Machine-learning estimates for real and hypothetical materials (not simulated directly).

compound	symmetry	method	result
Zn11RuHf	C2/m, monoclinic	ML-DFT-r2SCAN	rms Fermi velocity 4.94 ×10⁵ m/s
W2AgPd2	C2/m	ML-DFT-r2SCAN	reflectance (650 nm) 59.2 %
TlIn3Ge3MoCl24	P-421m	ML-r2SCAN+U+rVV10	distance to the next valence band of its spin 0.048 eV
GaZn2Ca2	Immm, orthorhombic	ML-DFT-r2SCAN	states at Fermi level 0.404 per eV per atom
ZrSnF8	P42/m	ML-r2SCAN shifted to the HSE06 gap	direct absorption at 589 nm 0.0 per μm
ZrCd2O4	Fddd, orthorhombic	ML-DFT-r2SCAN	vibrational free energy (600 K) -91 meV/atom
Ge/SiGe (28.125% Ge) heterojunction, coherently strained to (001)-oriented Si0.34375Ge0.65625	-	ML-HSE06+SOC	predicted second layer's gap 0.79 eV
AcAgAs2	Pnma	ML-DFT-r2SCAN	density 8.06 g/cm³